Estimated by a model fitted to DFT

estimated r2SCAN+rVV10 run on Pm-3m ScPd3(100) on R-3m NaYS2(10-14) (remark: this method failed a lab check: work of separation) finished: interface separation energy = 1.59 J/m^2
estimated r2SCAN+rVV10 run on hexagonal GaN(11-20)/Rb3AuO(110) interface finished: interface separation energy = 0.62 J/m^2
estimated r2SCAN+rVV10 run on Re(0001)/NaBr(100) interface (remark: this method failed a lab check: work of separation) finished: interface separation energy = 0.48 J/m^2
estimated r2SCAN+rVV10 run on Re(0001)/ThRh3(100) interface finished: interface separation energy = 5.03 J/m^2
estimated r2SCAN+rVV10 run on I41md NbAs(103) on Fddd Ag2SO4(111) (remark: this method failed a lab check: work of separation) finished: interface separation energy = 1.08 J/m^2
estimated r2SCAN+rVV10 run on CoGe(110)/InN(0001)A interface (remark: this method failed a lab check: work of separation) finished: interface separation energy = 2.63 J/m^2
estimated r2SCAN+rVV10 run on R32 Ni3S2(10-11) on Pa-3 PtP2(100) (remark: this method failed a lab check: work of separation) finished: interface separation energy = 1.95 J/m^2
estimated r2SCAN+rVV10 run on YGe3(021)/Au(111) interface finished: interface separation energy = 1.97 J/m^2
estimated r2SCAN+rVV10 run on P63/mmc Nb4AlC3(0001) on Cmce KO(111) (remark: this method failed a lab check: work of separation) finished: interface separation energy = 0.38 J/m^2
estimated r2SCAN+rVV10 run on Pna21 ZnSiN2(100) on P-3m1 SnS2(0001) finished: interface separation energy = 0.52 J/m^2
estimated r2SCAN+rVV10 run on R-3c LaCuO3(01-12) on P42/mnm GeO2(100) (remark: this method failed a lab check: work of separation) finished: interface separation energy = 0.89 J/m^2
estimated r2SCAN+rVV10 run on ScAl3(110)/ScSb(100) interface finished: interface separation energy = 1.56 J/m^2
estimated r2SCAN+rVV10 run on InTaO4(010)/TeO3(01-12) interface finished: interface separation energy = 1.86 J/m^2
estimated r2SCAN+rVV10 run on Amm2 KNbO3(010) on P21/c LaTaO4(100) finished: interface separation energy = 1.21 J/m^2
estimated r2SCAN+rVV10 run on Pd4S(100)/Ca2SnO4(010) interface (remark: this method failed a lab check: work of separation) finished: interface separation energy = 2 J/m^2
estimated r2SCAN+rVV10 run on P4/mmm FePt(101) on P63/m Si3N4(10-10) (remark: this method failed a lab check: work of separation) finished: interface separation energy = 2.11 J/m^2